Machine-learning estimates, not calculations

surrogate HSE06 predicts that substitutional N on the Si sublattice beside Al on the Si site in 4H-SiC has a binding energy for Al_Si(-1) + N_Si(-1) → Al_Si–N_Si(-2) of -0.11 eV.
ML-HSE06 predicts that a single Mn interstitial next to the Ge_i defect in SiGe, ordered as zinc blende (the real alloy is random) has a binding energy for Ge_i(0) + Mn_i(0) → Ge_i–Mn_i(0) of 0.91 eV.
surrogate HSE06 predicts that an extra, interstitial cobalt atom beside a vacancy on the oxygen site in polar orthorhombic HfO2 has a binding energy (positive if they attract) (Fermi level at the conduction band's bottom) of 0.96 eV.
estimated HSE06 predicts that the 1NN complex of the W-on-C substitution with Mn at an interstitial site in diamond has a stabilization energy of the pair in W_C(0) + Mn_i(+1) → W_C–Mn_i(+1) of 2.35 eV.